Estimates for ideal, clean interfaces

1. P42/mnm IrO2(110) on Fm-3m K2SnCl6(100): estimated r2SCAN+rVV10 (remark: this method failed a lab check: work of separation) work of separation 0.85 J/m²
2. Hf₅Te₄(110) [I4/m]/HoTe(100) [Fm-3m]: estimated r2SCAN+rVV10 work of separation 0.81 J/m²
3. Ni₃Si(100) [Pm-3m]/NbSb₂(10-1) [C2/m]: estimated r2SCAN+rVV10 work of separation 2.73 J/m²
4. Pt₃Sn(111) coating on Mo-terminated Mo₃Si(110): estimated r2SCAN+rVV10 (remark: this method has passed no lab check, and failed one on pairs that react) work of separation 3.96 J/m²
5. MoP(10-10) [P-6m2]/Cu₃PSe₄(110) [Pmn2₁]: estimated r2SCAN+rVV10 (remark: this method failed a lab check: work of separation) work of separation 0.87 J/m²
6. R-3m Y2C(10-14) on P63/mmc PtSn(10-10): estimated r2SCAN+rVV10 work of separation 2.02 J/m²
7. ScAl₃(110) [Pm-3m]/AlInAs₂(001) [P-4m2] [zincblende (100)]: estimated r2SCAN+rVV10 (remark: this method failed a lab check: work of separation) work of separation 1.66 J/m²
8. BaAl₂O₄(0001) [P6₃22]/CaSb₂O₆(11-20) [P-31m]: estimated r2SCAN+rVV10 work of separation 2.32 J/m²
9. KDyS₂(10-14) [R-3m]/PbBrF(001) [P4/nmm]: estimated r2SCAN+rVV10 work of separation 0.5 J/m²
10. Pm-3m Ni3Si(100) on I4/mmm ZrAl3(001): estimated r2SCAN+rVV10 work of separation 5.05 J/m²
11. CoGa₃(001) [P4₂/mnm]/NbN(100) [Fm-3m]: estimated r2SCAN+rVV10 work of separation 2.16 J/m²
12. I4/m Ba2CaWO6(110) on F-43m AlSb(100): estimated r2SCAN+rVV10 work of separation 1.81 J/m²
13. GeO₂(10-11) [P3₁21]/RbBr(100) [Fm-3m]: estimated r2SCAN+rVV10 work of separation 0.54 J/m²
14. SiC(100) [F-43m]/KCl(110) [Fm-3m]: estimated r2SCAN+rVV10 work of separation 0.6 J/m²
15. SrSi₆N₈(010) [Imm2]/TlF(100) [Pbcm]: estimated r2SCAN+rVV10 work of separation 0.37 J/m²
16. ZnGa₂O₄(110) [Fd-3m]/SrN₆(011) [Fddd]: estimated r2SCAN+rVV10 work of separation 1.13 J/m²
17. NbIr(101) [P4/mmm]/SrSb₂O₆(10-11) [P-31m]: estimated r2SCAN+rVV10 (remark: this method failed a lab check: work of separation) work of separation 2.74 J/m²
18. CuAu₃(111) [Pm-3m]/RhF₃(10-14) [R-3c]: estimated r2SCAN+rVV10 (remark: this method failed a lab check: work of separation) work of separation 1.6 J/m²
19. Sr₃Ti₂O₇(001) [I4/mmm]/Si(110) [Fd-3m]: estimated r2SCAN+rVV10 work of separation 1.26 J/m²
20. Dy(0001) [P6₃/mmc]/Zr₅Te₄(110) [I4/m]: estimated r2SCAN+rVV10 work of separation 1.77 J/m²
21. I4/m Ti4O5(100) on Fm-3m ZrN(100): estimated r2SCAN+rVV10 work of separation 1.77 J/m²
22. R-3m Bi(0001) on Cmc21 ZrGeTe4(010): estimated r2SCAN+rVV10 (remark: this method failed a lab check: work of separation) work of separation 0.25 J/m²
23. Fd-3m ZrW2(110) on Fd-3m LuIr2(110): estimated r2SCAN+rVV10 work of separation 6.22 J/m²
24. Co₂Si(001) [Pnma]/Ti₂N(111) [P4₂/mnm]: estimated r2SCAN+rVV10 work of separation 4.16 J/m²